# Values estimated by a neural network for real and hypothetical materials (not first-principles results)

ML-r2SCAN gives SrAu2 (0001) (P6/mmm, No. 191) a work function φ of 3.8 eV.
ML-r2SCAN+rVV10 gives Hf2FePtBi2 (I-42d, No. 122) an ε(0) of 30.
ML-r2SCAN gives SrSi(BO3)2 (R-3, No. 148) an isotope-pure κ_ph at T = 300 K, averaged over directions (BTE, r2SCAN) of 11 W/(m K).
ML-HSE06 gives ScTi2Mn (P4/nmm, No. 129) an estimated band-gap energy of 0.0 eV.
ML-r2SCAN predicts that Cs2Pd4Bi6S17 (P4/mnc, No. 128) has an estimated band-gap energy of 0.8 eV.
an ML model of a learned potential gives glassy Ta2O5-doped SiO2 (9.9 mol% Ta2O5) a specific mass of 3.1 g/cm^3.
ML-HSE06 predicts that CePu2N4 (Fd-3m, No. 227) has an estimated band-gap energy of 1.1 eV.
ML-r2SCAN with HSE06 band edges predicts that an Er5Ga3 contact to ZnO (0001) (remark: this method failed a lab check; 4f levels left out) has an n-type barrier height of -0.4 eV.
ML-r2SCAN with HSE06 band edges gives a missing selenium atom (VSe) in Al2(SeO4)3 (R-3, No. 148) (defect formation energy minimized over growth conditions) (remark: further charges may be stable) an energy of defect formation with the Fermi level at the gap centre of 6.4 eV.
ML-HSE06 + SOC gives In0.125Al0.1875Ga0.6875As0.5625P0.4375/In0.25Al0.75As, coherently strained to (001)-oriented GaAs (remark: this method failed a lab check) a valence band offset (first layer relative to the second layer) of 0.0 eV.
ML-r2SCAN with HSE06 band edges gives N on Se's site in Cu2HgSiSe2S2 (C2) (remark: further charges may be stable) a (0/-1) defect level above the top of the valence band of 0.2 eV.
an ML model of a learned potential predicts that amorphous Al72Sb28 oxide has a specific mass of 3.7 g/cm^3.
ML-r2SCAN gives SrPtSeO6 (P312) an isotope-pure κ_ph at T = 300 K, averaged over directions (BTE, r2SCAN) of 11 W/(m K).
ML-r2SCAN+rVV10 with HSE06 band edges predicts that single-layer WSi2N4 in contact with Pb (100) (remark: this method failed a lab check) has an n-type barrier height of 0.8 eV.
ML-r2SCAN predicts that a-SiO2/a-HfO2 (oxide layer: 75% Sr + 25% Al) (remark: a learned potential made the glass; this method failed a lab check; the HfO2 is largely crystalline) has a ΔV_th of -0.89 V.
ML-HSE06 predicts that substitutional nitrogen on the oxygen site (NO) in stillwellite-type LaSiBO5 (P31, No. 144) (remark: further charges may be stable) has a (0/-1) defect level above the top of the valence band of 1.9 eV.
ML-r2SCAN+rVV10 gives Co2MnGa (100) deposited on Y3Ge5 (011) (remark: this method failed a lab check) a work of separation (WoS) of 3.6 J m-2.
ML-r2SCAN gives KAs2F7 (P21/c, No. 14) an E_form of -2.5 eV atom⁻¹.
ML-r2SCAN predicts that a dilute solid solution of copper in Au (Fm-3m, No. 225) has an enthalpy of dissolution of the solute from its elemental form of 0.0 eV.
ML-r2SCAN gives ZrMnNi2 (P4/mmm, No. 123) an incompressibility of 143 GPa.
ML-r2SCAN+rVV10 with HSE06 band edges predicts that single-layer PbI2 in contact with Ti2CCl2 (remark: this method failed a lab check) has an n-type barrier height of 0.6 eV.
ML-r2SCAN gives CdAl3SiN5 (P21/m, No. 11) a hole effective mass of 1.7 mₑ.
ML-r2SCAN with HSE06 band edges gives PtBi on c-BN(001) (remark: this method failed a lab check) an n-type barrier height of 3.3 eV.
ML-r2SCAN gives GdWO4Cl (P-1, No. 2) (300 K) a κ_L (isotopically pure) of 1.6 W/(m K).
ML-r2SCAN+rVV10 with HSE06 band edges predicts that Cr(110) on YAlO3(100) (orthorhombic perovskite structure) has an n-type barrier height of 2.7 eV.
ML-r2SCAN predicts that the (11-20) surface of RbGeSb (P63mc) has a surface energy γ of 0.4 J m-2.
ML-r2SCAN gives NiGa2TiO6 (R3, No. 146) an ε(0) of 19.
ML-r2SCAN+rVV10 with HSE06 band edges gives single-layer phosphorene in contact with TiS2 (remark: this method failed a lab check) an n-type barrier height of 1.3 eV.
ML-r2SCAN predicts that CuInSnS4 (Imma, No. 74) has an isotope-pure κ_ph at T = 300 K, averaged over directions (BTE, r2SCAN) of 4 W/(m K).
ML-r2SCAN+rVV10 gives TiGa3 (101) deposited on CoPt (101) (remark: this method failed a lab check) a work of separation (WoS) of 3.7 J m-2.
ML-r2SCAN+rVV10 predicts that glassy HfO2-doped ZnO (24 mol% HfO2) (remark: a learned potential made the glass) has a formation energy of -2.2 eV atom⁻¹.
an ML model of an optimally tuned hybrid with spin-orbit coupling predicts that Be3Al2GaAg3Se9 (P-1, No. 2) has an estimated band-gap energy of 3.1 eV.